Surrogate-model predictions for possibly hypothetical materials

rocksalt KI / ML-r2SCAN+rVV10 (remark: without LO-TO splitting) / maximum zone-center phonon frequency (no LO-TO splitting) 110 cm-1
WZr$_5$Sr$_8$N$_{14}$ (No. 19) / ML-r²SCAN (remark: without LO-TO splitting) / maximum zone-center phonon frequency (no LO-TO splitting) 834 cm-1
ScZn$_2$AgO$_4$ (No. 2) / ML-r²SCAN (remark: without LO-TO splitting) / maximum zone-center phonon frequency (no LO-TO splitting) 622 cm-1
SrY6HfInN9 (Ima2) / ML-r²SCAN (remark: without LO-TO splitting) / maximum zone-center phonon frequency (no LO-TO splitting) 635 cm-1
Pd$_3$Ca$_3$Sb$_4$ (No. 220) / ML-r²SCAN (remark: without LO-TO splitting) / maximum zone-center phonon frequency (no LO-TO splitting) 194 cm-1
NaAsF$_4$ (No. 14) / ML-r2SCAN+rVV10 (remark: without LO-TO splitting) / maximum zone-center phonon frequency (no LO-TO splitting) 640 cm-1
Rb$_9$Sc$_3$B$_4$Rh$_2$O$_{18}$ (No. 58) / ML-r2SCAN0 (remark: without LO-TO splitting) / maximum zone-center phonon frequency (no LO-TO splitting) 1351 cm-1
Y$_2$BaSi$_3$O$_{10}$ (No. 11) / ML-r²SCAN (remark: without LO-TO splitting) / maximum zone-center phonon frequency (no LO-TO splitting) 1080 cm-1
rhombohedral EuOF / ML-r²SCAN (remark: without LO-TO splitting) / maximum zone-center phonon frequency (no LO-TO splitting) 463 cm-1
CoSr$_2$TeO$_6$ (No. 14) / ML-r2SCANh (remark: without LO-TO splitting) / maximum zone-center phonon frequency (no LO-TO splitting) 749 cm-1
LaIn2AlS6 (P4/mmm) / ML-r2SCAN+rVV10 (remark: without LO-TO splitting) / maximum zone-center phonon frequency (no LO-TO splitting) 425 cm-1
MnGe$_2$O$_6$ (No. 12) / ML-r2SCAN+U (remark: without LO-TO splitting) / maximum zone-center phonon frequency (no LO-TO splitting) 781 cm-1
Ca$_2$Ti$_2$CdP$_4$PbS$_{20}$ (No. 6) / ML-r²SCAN (remark: without LO-TO splitting) / maximum zone-center phonon frequency (no LO-TO splitting) 618 cm-1
Ga$_4$CaSrO$_8$ (No. 44) / ML-r²SCAN (remark: without LO-TO splitting) / maximum zone-center phonon frequency (no LO-TO splitting) 798 cm-1
BAsO$_4$ (No. 20) / ML-r²SCAN (remark: without LO-TO splitting) / maximum zone-center phonon frequency (no LO-TO splitting) 1133 cm-1
CdS$_2$O$_7$ (No. 14) / ML-r²SCAN (remark: without LO-TO splitting) / maximum zone-center phonon frequency (no LO-TO splitting) 1334 cm-1
FeMgGe$_2$O$_6$ (No. 15) / ML-r2SCAN+U (remark: without LO-TO splitting) / maximum zone-center phonon frequency (no LO-TO splitting) 837 cm-1
RuMgSe$_4$ (No. 14) / ML-r²SCAN (remark: without LO-TO splitting) / maximum zone-center phonon frequency (no LO-TO splitting) 289 cm-1
Ga$_3$Li$_4$Se$_4$ (No. 2) / ML-r²SCAN (remark: without LO-TO splitting) / maximum zone-center phonon frequency (no LO-TO splitting) 387 cm-1
MoCrO$_3$ (No. 14) / ML-r2SCAN+U (remark: without LO-TO splitting) / maximum zone-center phonon frequency (no LO-TO splitting) 684 cm-1
Fe$_2$Rb$_8$O$_7$ (No. 14) / ML-r2SCAN+U (remark: without LO-TO splitting) / maximum zone-center phonon frequency (no LO-TO splitting) 645 cm-1
PCrSbO6 (P42nm) / ML-r2SCAN+U (remark: without LO-TO splitting) / maximum zone-center phonon frequency (no LO-TO splitting) 917 cm-1
Th$_{15}$Pr$_4$Si$_9$B$_{10}$ (No. 123) / ML-r²SCAN (remark: without LO-TO splitting) / maximum zone-center phonon frequency (no LO-TO splitting) 635 cm-1
Hf2PbO6 (C2/m) / ML-r2SCAN0 (remark: without LO-TO splitting) / maximum zone-center phonon frequency (no LO-TO splitting) 717 cm-1